Machine-learning estimates, not calculations

monoclinic HfO2, Lu on the Hf sublattice and the Sn-on-Hf substitution on neighbouring sites / ML-predicted HSE06 (remark: shallow levels aren't counted) / CBM-referenced depth of ε(0/-1): 5.11 eV
wurtzite GaN, Sr_Ga-V_Ga pair / ML-HSE06 / pair binding energy (Sr_Ga(-1) + v_Ga(+1) → Sr_Ga–v_Ga(0)): 2.28 eV
Al2O3 [R-3c], As interstitial [+1], corundum / ML-estimated r2SCAN / migration energy: 2.15 eV
LaAlO3, Hf interstitial with charge +2, rhombohedral / ML-predicted HSE06 / energy barrier for diffusion (excluding formation): 1.63 eV
diamond cubic Si [Fd-3m], Mn on Si's site next to interstitial O / surrogate HSE06 / charge-conserving binding energy for Mn_Si(-1) + O_i(0) → Mn_Si–O_i(-1): 0.38 eV
B4 ZnO, Cu on Zn's site next to Si on O's site / ML-HSE06 (remark: shallow levels aren't counted) / transition level above valence band (+2/+1): 0.99 eV
HfZrO4 [Pc], one Sr atom in place of a host Hf atom and a single Al atom replacing Zr on neighbouring sites, an ordered alloy / surrogate HSE06 / equilibrium binding energy at mid-gap: 0.04 eV
monoclinic ZrO2, substitutional Li on the Zr site directly beside the Mn_Zr substitutional defect / ML-estimated HSE06 (remark: shallow levels aren't counted) / position of the +1/0 level above the VBM: 0.82 eV
CoSi2, Cr_Si bound to a nearest-neighbour Si vacancy, fluorite-type / estimated r2SCAN / migration barrier: 1.87 eV
GaP, Re substituting Ga and migrating via a Ga vacancy in charge state +1, zinc-blende / ML-predicted HSE06 / hopping barrier for long-range diffusion: 2.57 eV
zinc-blende SiGe [F-43m], vacancy of Si next to interstitial vanadium (V, which isn't a vacancy), an ordered alloy / surrogate HSE06 (remark: shallow levels aren't counted) / donor level (+1/0) above Ev: 0.14 eV
cubic BN, Sr_B-H_i pair / ML-HSE06 (remark: shallow levels aren't counted) / transition level above valence band (+2/+1): 0.14 eV
wurtzite AlN, Mg on Al's site next to Mo on Al's site / ML-predicted HSE06 / energy gain upon Mg_Al(-1) + Mo_Al(+3) → Mg_Al–Mo_Al(+2): 1.47 eV
2H-MoS2 [P63/mmc], Be_Mo-Fe_Mo complex / estimated HSE06 (remark: shallow levels aren't counted) / transition level above valence band (-1/-2): 0.67 eV
zinc-blende GaAs [F-43m], Nb on Ga's site next to interstitial C / estimated HSE06 / pair binding energy for a Fermi level at the conduction band's bottom: 0.81 eV
orthorhombic Si2N2O, iron in place of one silicon atom paired with a hydrogen interstitial / ML-predicted HSE06 / binding energy for Fe_Si(-1) + H_i(0) → Fe_Si–H_i(-1): 2.3 eV
La2O3 [P-3m1], substitutional Re on the La sublattice diffusing with a La vacancy, q = +1, hexagonal / surrogate r2SCAN / migration energy: 2.2 eV
InGaZnO4 [P2/m], complex of F in place of one O atom and Mg substituting for In, an ordered alloy / ML-estimated HSE06 / binding energy (positive if they attract) (F_O(+1) + Mg_In(-1) → F_O–Mg_In(0)): 0.62 eV
β-Ga2O3 [C2/m], copper atom occupying a gallium site next to zinc at a gallium site / surrogate HSE06 / pair binding energy for a Fermi level at mid-gap: -0.13 eV
diamond, Fe_i defect adjacent to an empty C lattice site / surrogate HSE06 (remark: shallow levels aren't counted) / transition level above valence band (+1/0): 1.6 eV
4H-SiC, Al on Si's site next to In on C's site / ML-HSE06 (remark: shallow levels aren't counted) / +2/+1 level relative to the VBM: 0.18 eV
MgO [Fm-3m], F on O's site next to interstitial N / ML-HSE06 (remark: shallow levels aren't counted) / energy of the +2/+1 transition above the valence band top: 1.73 eV
alpha-quartz SiO2 [P3221], nearest-neighbor pair of a Cu_i interstitial and As in place of one Si atom / surrogate HSE06 / pair binding energy for a Fermi level at the valence band's top: -2.2 eV
tetragonal rutile SnO2, S on O's site next to Zn on Sn's site / estimated HSE06 (remark: shallow levels aren't counted) / transition level above valence band (+6/+5): 0.43 eV
cubic Sc2O3, 1NN complex of a single Ta atom replacing Sc with Si occupying one O site / ML-estimated HSE06 / pair binding energy (Si_O(+6) + Ta_Sc(+2) → Si_O–Ta_Sc(+8)): -2.28 eV
ZnSe, Ge on Zn moving with a neighbouring V_Zn, q = 0, zinc-blende / surrogate r2SCAN / diffusion barrier: 1.77 eV
quartz-type GeO2, Ge at a site normally held by O and C at an interstitial site on neighbouring sites / ML-predicted HSE06 / binding energy (positive if they attract) (Ge_O(+2) + C_i(+2) → Ge_O–C_i(+4)): -0.74 eV
wurtzite BeO, one Li atom in an interstitial position with the Cu-on-Be substitution as its nearest neighbour / ML-predicted HSE06 (remark: shallow levels aren't counted) / charge transition level (+2/+1) below the conduction band minimum: 9.25 eV
WS2 [P63/mmc], chromium migration by the interstitial mechanism, bulk 2H, charge +1 / surrogate HSE06 / migration energy: 1 eV
bixbyite Y2O3, C on O's site next to interstitial Cu / ML-HSE06 / association energy for C_O(+6) + Cu_i(+1) → C_O–Cu_i(+7): -0.89 eV
cubic AlAs, one Cr atom in an interstitial position immediately neighbouring Ag on the Al sublattice / estimated HSE06 (remark: shallow levels aren't counted) / +1/0 thermodynamic level below the CBM: 1.78 eV
ZrSiO4 [I41/amd], Sn_int^+2, zircon-type / surrogate r2SCAN / hopping barrier for long-range diffusion: 0.81 eV